Surrogate-model predictions

Q: What does surrogate hybrid DFT (HSE06) give for interstitial In next to interstitial K in bixbyite In2O3 [Ia-3] (remark: shallow levels aren't counted)?
A: The (4+/2+) level relative to the valence band maximum is 2.12 eV.

Task: estimate the ML-hybrid DFT (HSE06) result for Lu on Hf's site next to interstitial Cr in monoclinic HfO2 [P21/c].
Answer: pair binding energy (($\mathrm{Lu_{Hf}}$–$\mathrm{Cr_{i}}$)$^{×}$ from $\mathrm{Lu_{Hf}}$′ + $\mathrm{Cr_{i}}^{•}$, energy released on pairing) 0.43 eV

Task: estimate the surrogate hybrid DFT (HSE06) result for As on Al's site next to Ca on Al's site in alpha-Al2O3 [R-3c] (remark: shallow levels aren't counted).
Answer: (3+/2+) level relative to the valence band maximum 0.05 eV

Task: estimate the ML-predicted hybrid DFT (HSE06) result for substitutional Ta on the Ga site neighboring substitutional C on the As site in GaAs.
Answer: pair binding energy (($\mathrm{C_{As}}$–$\mathrm{Ta_{Ga}}$)$^{×}$ from $\mathrm{C_{As}}$′ + $\mathrm{Ta_{Ga}}^{•}$, energy released on pairing) 0.41 eV

Task: estimate the estimated hybrid DFT (HSE06) result for Cu on Ga's site next to F on O's site in β-Ga2O3 [C2/m].
Answer: pair binding energy (($\mathrm{Cu_{Ga}}$–$\mathrm{F_{O}}$)′ from $\mathrm{Cu_{Ga}}$′′ + $\mathrm{F_{O}}^{•}$, energy released on pairing) 1.51 eV

Q: What does surrogate hybrid DFT (HSE06) give for substitutional S on the C site neighboring substitutional O on the C site in zinc-blende SiC?
A: The pair binding energy (($\mathrm{O_{C}}$–$\mathrm{S_{C}}$)$^{••}$ from $\mathrm{O_{C}}^{×}$ + $\mathrm{S_{C}}^{••}$, energy released on pairing) is 0.95 eV.

Task: estimate the estimated hybrid DFT (HSE06) result for interstitial Ge next to interstitial O in α-quartz GeO2 [P3121].
Answer: pair binding energy (($\mathrm{Ge_{i}}$–$\mathrm{O_{i}}$)′ from $\mathrm{Ge_{i}}^{×}$ + $\mathrm{O_{i}}$′, energy released on pairing) 2.99 eV

Q: What does estimated hybrid DFT (HSE06) give for substitutional Te on the O site neighboring substitutional B on the Mg site in MgO?
A: The pair binding energy (($\mathrm{B_{Mg}}$–$\mathrm{Te_{O}}$)$^{•••}$ from $\mathrm{B_{Mg}}^{•}$ + $\mathrm{Te_{O}}^{••}$, energy released on pairing) is 1.57 eV.

Q: What does ML-predicted hybrid DFT (HSE06) give for F on P's site next to S on P's site in zinc-blende GaP [F-43m] (remark: shallow levels aren't counted)?
A: The (3+/+) level relative to the valence band maximum is 0.54 eV.

Q: What does ML-estimated hybrid DFT (HSE06) give for Fe at an interstitial site neighboring substitutional Al on the Si site in α-quartz SiO$_{2}$ [P3$_{2}$21, trigonal] (remark: shallow levels aren't counted)?
A: The (+/0) level's depth below the conduction band minimum is 4.81 eV.

Task: estimate the estimated hybrid DFT (HSE06) result for Y on La's site next to interstitial K in hexagonal La2O3 [P-3m1].
Answer: pair binding energy (($\mathrm{Y_{La}}$–$\mathrm{K_{i}}$)$^{×}$ from $\mathrm{Y_{La}}$′ + $\mathrm{K_{i}}^{•}$, energy released on pairing) 0.34 eV

Task: estimate the ML-estimated hybrid DFT (HSE06) result for Ge on Zr's site next to Si on Zr's site in monoclinic ZrO2 [P21/c] (remark: shallow levels aren't counted).
Answer: (+/0) level relative to the valence band maximum 0.81 eV